crystal & symmetry & functional & largest on-site spin moment (sphere-integrated) [μB] \\
\hline
Ge7H6InMo2N4O7 & P-1 & ML-r2SCAN+rVV10 & 0.9 \\
Ta3CrMg2O11 & P-1 & ML-r2SCAN+U & 2.4 \\
Zn2RuLa5 & Pbam & ML-r2SCAN meta-GGA & 0.1 \\
MnTh3La4Ge17 & Pm-3m & ML-r2SCAN meta-GGA & 3.4 \\
V2MnCa2F14 & Pnc2 & ML-r2SCAN+U+rVV10 & 4.1 \\
Na2Cr2US6 & C2/m & ML-r2SCAN meta-GGA & 2.8 \\
Sn8Pt3Fe & P2/m & ML-r2SCAN meta-GGA & 2.4 \\
Ba2CuP2O8 & C2/m & ML-r2SCAN meta-GGA & 0.7 \\